Estimates, from a fitted model

For each compound: ML-estimated formation enthalpy [eV per atom]; ML-estimated volume per atom [Å³/atom]; ML-estimated compression modulus [GPa]
LaPdOF3: -2.96, 14.82, 80
Si5Ir4: -0.61, 14.32, 220
Rb2Mn6Te4O19: -1.75, 13.58, 90
tantalum hydride (TaH5): 0.09, 7.29, 57
As2S (P21/c): -0.13, 25.2, 13
B5Pb2NO9: -2.09, 11.67, 54
palladium carbide (Pd2C): 0.10, 12.29, 170
cesium iron hydride (Cs4FeH6): -0.24, 24.0, 13
RhRb intermetallic: 0.24, 35.9, 19
GeC (Cmc21): 0.11, 11.90, 200
Y7Sn2: -0.53, 29.7, 52
WI2O2: -1.25, 24.9, 32
Rb2Zn3W4O16: -2.17, 16.33, 41
cesium iron iodide (Cs3FeI6): -1.26, 46.9, 11
FeCo7 (I4/mmm): -0.03, 11.27, 180
In0.2268Sn0.5292Pd0.924Au0.32 intermetallic: -0.52, 17.55, 130